Gd₂Sn₂O₇ (P1)
functional: ML-r²SCAN
effective mass of a hole (m*h): 5 mₑ